# Output of a DFT surrogate for materials that may not exist (not simulated directly)

Q: What does ML-r²SCAN give for AgMg2BS4 [I-42m] (at 300 K)?
A: The median group velocity vg of the heat carriers is 2.5 km/s.

Q: What does ML-r2SCAN+rVV10 give for La4NSb2O [P2/m, no. 10]?
A: The characteristic Debye temperature Θ is 264 K.

Q: What does ML-r²SCAN give for Ti3RhIn2 [P-3m1, no. 164]?
A: The average speed of sound is 2.7 km/s.

Task: estimate the ML-r2SCAN with spin–orbit coupling result for Na3Ga4Pd2I18Br [Immm, no. 71].
Answer: valence-band spin splitting Δv 0.0 meV

Task: estimate the ML-r²SCAN result for SrCaSbF2 [I4mm, no. 107].
Answer: LSPR quality factor −ε′/ε″ (λ = 633 nm) 3.6

Task: estimate the ML-r²SCAN result for BiPbO3 [R-3c, no. 167].
Answer: density 10 g/cm3

Q: What does ML-r2SCAN+rVV10 give for CsPb5ScO12 [C2/m]?
A: The magnetization M is 0.00 μB/atom.

Q: What does ML-r²SCAN give for Sc3Zn4Al2 [C2/m, no. 12]?
A: The Fermi-surface rms average of vF is 4.7 ×10⁵ m/s.

Task: estimate the ML-r2SCAN+rVV10 result for Ba2NiGeS5 [Cmc2_1, no. 36].
Answer: K/μ 2.2

Q: What does ML-r²SCAN give for VAu2Ir [Amm2]?
A: The ρ × λ (best axis) is 12 ×10⁻¹⁶ Ω m².

Task: estimate the ML-r²SCAN result for GaVF6 [P312].
Answer: effective mass of electrons in the (001) plane 31 mₑ

Task: estimate the ML-r²SCAN result for AlFeNiPt2Au [P6_3mc, no. 186].
Answer: CIE 1976 lightness 82

Task: estimate the ML-r²SCAN result for Ag2CdTiSe2S2 [Fmm2].
Answer: effective mass of the electron polaron 1.4 mₑ

Task: estimate the ML-r2SCAN+rVV10 result for AgGaO2 [I-42d, no. 122] (evaluated at temperature T = 300 K).
Answer: anharmonic phonon linewidth as a percentage of phonon frequency (weighted by heat capacity) 6.5

Q: What does ML-r2SCAN+rVV10 give for MoSi2(110) [I4/mmm] on CuAlSe2(101) [I-42d]?
A: The shortest nearest-neighbor distance across the interface is 2.4 Å.

Task: estimate the ML-r2SCAN+rVV10 result for Cd(NH3)2Cl2 [C2/m].
Answer: estimated band gap with SOC 4.2 eV